Estimated by a model fitted to DFT

ML-predicted DFT (r2SCAN) gives diffusion of interstitial silicon in TiO2 (space group #141) (anatase, q = 0) a migration barrier of 1.22 eV.

estimated hybrid DFT (HSE06) gives the complex formed by a sodium interstitial and carbon-site sulfur (Na_i–S_C) in 4H-SiC (remark: shallow levels aren't counted) a triple donor level (3+/2+) above Ev of 1.91 eV.